AlAs₀.₈₇₅Sb₀.₁₂₅–Si₀.₁₈₇₅Ge₀.₈₁₂₅ heterointerface, coherently strained to (001)-oriented InP | ML-HSE06 + spin-orbit coupling (remark: this method failed a lab check) | valence band offset (AlAs₀.₈₇₅Sb₀.₁₂₅ relative to Si₀.₁₈₇₅Ge₀.₈₁₂₅) -0.87 eV
Si₀.₆₈₇₅Ge₀.₃₁₂₅–AlAs₀.₃₇₅P₀.₆₂₅ heterointerface, coherently strained to (001)-oriented Si₀.₇₅Ge₀.₂₅ | ML-HSE06 + spin-orbit coupling (remark: this method failed a lab check) | valence band offset (Si₀.₆₈₇₅Ge₀.₃₁₂₅ relative to AlAs₀.₃₇₅P₀.₆₂₅) 0.76 eV
AlSb–AlAs₀.₁₂₅Sb₀.₈₇₅ heterointerface, coherently strained to (110)-oriented InP | ML-HSE06 + spin-orbit coupling (remark: this method failed a lab check) | valence band offset (AlSb relative to AlAs₀.₁₂₅Sb₀.₈₇₅) 0.11 eV
Al0.5Ga0.5N/In0.125Al0.25Ga0.625N on GaN(0001) | ML-HSE06 + spin-orbit coupling (remark: this method failed a lab check) | valence band offset (Al₀.₅Ga₀.₅N relative to In₀.₁₂₅Al₀.₂₅Ga₀.₆₂₅N) -0.31 eV
ZnSe–Al₀.₅₆₂₅Ga₀.₄₃₇₅As₀.₉₃₇₅Sb₀.₀₆₂₅ heterointerface, coherently strained to (001)-oriented GaAs | ML-HSE06 + spin-orbit coupling (remark: this method failed a lab check) | valence band offset (ZnSe relative to Al₀.₅₆₂₅Ga₀.₄₃₇₅As₀.₉₃₇₅Sb₀.₀₆₂₅) -0.81 eV
ZnS₀.₀₆₂₅Te₀.₉₃₇₅–CdSe₀.₅Te₀.₅ heterointerface, coherently strained to (001)-oriented MgTe | ML-HSE06 + spin-orbit coupling (remark: this method failed a lab check) | valence band offset (ZnS₀.₀₆₂₅Te₀.₉₃₇₅ relative to CdSe₀.₅Te₀.₅) 0.39 eV
Si0.25Ge0.75/Si0.9375Ge0.0625 on Ge(001) | ML-HSE06 + spin-orbit coupling (remark: this method failed a lab check) | valence band offset (Si₀.₂₅Ge₀.₇₅ relative to Si₀.₉₃₇₅Ge₀.₀₆₂₅) 0.33 eV
Zn0.375Cd0.625S/Al0.5Ga0.5As on GaAs(001) | ML-HSE06 + spin-orbit coupling (remark: this method failed a lab check) | valence band offset (Zn₀.₃₇₅Cd₀.₆₂₅S relative to Al₀.₅Ga₀.₅As) -1.26 eV